Estimates for ideal, clean interfaces

Ir (110)/NdSF (001) interface
functional: estimated r2SCAN+rVV10
remark: this method failed a lab check: work of separation
work of separation per unit area: 2.18 J/m2

MgAl₂Se₄ (0001)/Rb₂O (100) interface
functional: estimated r2SCAN+rVV10
work of separation per unit area: 0.25 J/m2

CoGa (110)/PdSb₂ (110) interface
functional: estimated r2SCAN+rVV10
work of separation per unit area: 1.96 J/m2

TiSe (101̄0)/KErS₂ (0001) interface
functional: estimated r2SCAN+rVV10
remark: this method failed a lab check: work of separation
work of separation per unit area: 0.19 J/m2

W₂B (001)/LaRu₂ (100) interface
functional: estimated r2SCAN+rVV10
work of separation per unit area: 4.65 J/m2

Fm-3m Ir(100) on Pnma BaCl2(100)
functional: estimated r2SCAN+rVV10
remark: this method failed a lab check: work of separation
work of separation per unit area: 0.8 J/m2

La (111)/ZnO (101̄0)
functional: estimated r2SCAN+rVV10
remark: this method failed a lab check: a work of adhesion's change between two substrates
interface separation energy: 2.13 J/m2

F-43m BeTe(110) on C2/c Ta2O5(110)
functional: estimated r2SCAN+rVV10
work of separation per unit area: 0.46 J/m2

SnS (100)/ZnSe (110) interface
functional: estimated r2SCAN+rVV10
work of separation per unit area: 0.29 J/m2

Ce (001)/TiO2-terminated BaTiO₃ (001)
functional: estimated r2SCAN+rVV10
remark: this method failed a lab check: a work of adhesion's change between two substrates
interface separation energy: 2.84 J/m2

I4/mmm WSi2(001) on Pm-3m Sr3SnO(100)
functional: estimated r2SCAN+rVV10
work of separation per unit area: 2.16 J/m2

YbIn (110)/NaI (110) interface
functional: estimated r2SCAN+rVV10
remark: this method failed a lab check: work of separation
work of separation per unit area: 0.61 J/m2

P63/mmc InGaO3(0001) on I-42d AgInS2(101)
functional: estimated r2SCAN+rVV10
work of separation per unit area: 0.85 J/m2

Fe (100)/PbF₂ (110) interface
functional: estimated r2SCAN+rVV10
remark: this method failed a lab check: work of separation
work of separation per unit area: 1.14 J/m2

bcc W (110)/SrZnO₂ (100) interface
functional: estimated r2SCAN+rVV10
remark: this method failed a lab check: work of separation
work of separation per unit area: 1.75 J/m2

LaMg₃ (100)/HoMg (100) interface
functional: estimated r2SCAN+rVV10
work of separation per unit area: 1.98 J/m2

NbC (100)/NbRu (101) interface
functional: estimated r2SCAN+rVV10
work of separation per unit area: 3.69 J/m2

ZrH₂ (101)/KrF₂ (112) interface
functional: estimated r2SCAN+rVV10
remark: this method failed a lab check: work of separation
work of separation per unit area: 5.58 J/m2

PtCoO₂ (0001)/SrHg (111) interface
functional: estimated r2SCAN+rVV10
work of separation per unit area: 3.56 J/m2

ScB₁₂ (111)/Ta₅N₆ (0001) interface
functional: estimated r2SCAN+rVV10
work of separation per unit area: 4.14 J/m2

Pm-3n V3Sb(100) on Immm Nb3B4(001)
functional: estimated r2SCAN+rVV10
work of separation per unit area: 4.33 J/m2

NiB (111)/ZrOS (110) interface
functional: estimated r2SCAN+rVV10
remark: this method failed a lab check: work of separation
work of separation per unit area: 0.94 J/m2

P4/nmm SnO(001) on Fm-3m K2S(111)
functional: estimated r2SCAN+rVV10
work of separation per unit area: 0.19 J/m2

TiRu (110)/cubic ZrO₂ (110) interface
functional: estimated r2SCAN+rVV10
remark: this method failed a lab check: work of separation
work of separation per unit area: 2.37 J/m2